Rough figures, taken from calculations and perturbed at random

When the Cl-Y pair (Cl_O–Y_Zr) in monoclinic zirconia (P2_1/c, no. 14) is calculated with approximate HSE06 (remark: the host may rearrange around Cl_O–Y_Zr(+2)), the (4+/2+) CTL above the VBM is 0.73 eV.
When the vacancy-vacancy pair (V_Al–V_As) in B3 aluminum arsenide is calculated with approximate HSE06, the (+/0) CTL above the VBM is 0.2 eV.
When the In-vacancy pair (In_Sn–V_O) in rutile tin dioxide (P4_2/mnm, no. 136) is calculated with approximate HSE06 (remark: at or just beyond a band edge in HSE06), the (+/-) CTL above the VBM is 2.87 eV.
When the B-O pair (B_N–O_N) in h-boron nitride is calculated with approximate HSE06, the (+/0) CTL above the VBM is 2.31 eV.
When the Ta-N pair (Ta_Hf–N_i) in m-hafnium oxide is calculated with approximate HSE06 (remark: Ta_Hf–N_i can rearrange into a lower defect), the (3-/4-) CTL above the VBM is 5.17 eV.
When B on Ga's site next to interstitial H in zinc-blende GaAs (F-43m) is calculated with approximate HSE06, the (+/0) CTL above the VBM is 0.25 eV.
When the Mg-Ta pair (Mg_Hf–Ta_Hf) in monoclinic ordered Hf0.5Zr0.5O2 (Pc, no. 7) (compositionally ordered alloy) is calculated with approximate HSE06, the (0/-) CTL above the VBM is 0.29 eV.
We ran approximate HSE06 on the C-C pair (C_N–C_N) in sinoite (disilicon dinitride oxide) and found that its (0/-) CTL above the VBM is 2.75 eV.
We ran approximate HSE06 on the C-Hf pair (C_Si–Hf_Si) in α-quartz silica (remark: C_Si–Hf_Si(-2) can rearrange into a lower defect; C_Si–Hf_Si(-2) has rearranged away from the named sites; the host may rearrange around C_Si–Hf_Si(-2); C_Si–Hf_Si can rearrange into a lower defect) and found that its (0/2-) CTL above the VBM is 7.19 eV.
We ran approximate HSE06 on the C-Mg pair (C_Si–Mg_Si) in 4H-silicon carbide and found that its (+/0) CTL above the VBM is -0.03 eV.
We ran approximate HSE06 on the Al-vacancy pair (Al_Ga–V_N) in wurtzite gallium nitride and found that its (3+/+) CTL above the VBM is -0.01 eV.
We ran approximate HSE06 on the Hf-P pair (Hf_Si–P_Si) in β-silicon nitride and found that its (-/3-) CTL above the VBM is 4.32 eV.